According to ML-r2SCAN+rVV10, 1L platinum diselenide contacted by thallium(0001) has a work of adhesion W<sub>adh</sub> for rigid separation of 0.59 J/m².
According to ML-r2SCAN+rVV10, monolayer PtS2 on Au(100) has a work of adhesion W<sub>adh</sub> for rigid separation of 0.85 J/m².
At the ML-r2SCAN+rVV10 level, monolayer PdS2 on Cu(110) shows a work of adhesion W<sub>adh</sub> for rigid separation of 1.32 J/m².
According to ML-r2SCAN+rVV10, 1L zirconium nitride chloride contacted by tantalum diselenide has a work of adhesion W<sub>adh</sub> for rigid separation of 0.23 J/m².
At the ML-r2SCAN+rVV10 level, monolayer h-BN on Ti(11-20) shows a work of adhesion W<sub>adh</sub> for rigid separation of 1.41 J/m².
According to ML-r2SCAN+rVV10, 1L α-In<sub>2</sub>Se<sub>3</sub> (tetrahedral indium down) contacted by cobalt(10-10) has a work of adhesion W<sub>adh</sub> for rigid separation of 3.02 J/m².
According to ML-r2SCAN+rVV10, 1L bismuth oxybromide contacted by titanium carbide (100) has a work of adhesion W<sub>adh</sub> for rigid separation of 0.33 J/m².
According to ML-r2SCAN+rVV10, 1L bismuth selenide contacted by zinc(10-10) has a work of adhesion W<sub>adh</sub> for rigid separation of 0.42 J/m².
At the ML-r2SCAN+rVV10 level, monolayer BiOCl on Os(10-10) shows a work of adhesion W<sub>adh</sub> for rigid separation of 0.63 J/m².
According to ML-r2SCAN+rVV10, 1L gallium(II) sulfide contacted by iron(110) has a work of adhesion W<sub>adh</sub> for rigid separation of 1.14 J/m².
At the ML-r2SCAN+rVV10 level, 1L tin diselenide contacted by copper(110) shows a work of adhesion W<sub>adh</sub> for rigid separation of 3.69 J/m².
At the ML-r2SCAN+rVV10 level, 1L zirconium trisulfide contacted by nickel(111) shows a work of adhesion W<sub>adh</sub> for rigid separation of 2.45 J/m².
According to ML-r2SCAN+rVV10, 1L zirconium disulfide contacted by bismuth(0001) has a work of adhesion W<sub>adh</sub> for rigid separation of 0.35 J/m².
At the ML-r2SCAN+rVV10 level, 1L zirconium nitride chloride contacted by cobalt(0001) shows a work of adhesion W<sub>adh</sub> for rigid separation of 0.34 J/m².
At the ML-r2SCAN+rVV10 level, monolayer HfSe2 on TaS2 shows a work of adhesion W<sub>adh</sub> for rigid separation of 0.26 J/m².
At the ML-r2SCAN+rVV10 level, 1L palladium disulfide contacted by nickel disilicide (111) shows a work of adhesion W<sub>adh</sub> for rigid separation of 1.06 J/m².